Approximate values from a learned model for materials that may not exist (not simulated directly):

Within ML-r2SCAN+rVV10, the ScOBr homobilayer (remark: this method failed a lab check) is found to have a work of separation of 0.213 J/m². rhombohedral ZrCl2 (0001) covered by body-centered cubic Ta (110) was studied in ML-r2SCAN+rVV10 with HSE06 band edges (remark: this method failed a lab check), where its electron barrier equals 0.99 eV.